Machine-learning estimates, not calculations

ML-estimated HSE06 hybrid DFT run on monoclinic HfO2 (space group P21/c), Ca on Hf's site next to Na on Hf's site finished: binding energy of the complex (Fermi energy at the conduction band edge, > 0 is attractive) = -1.16 eV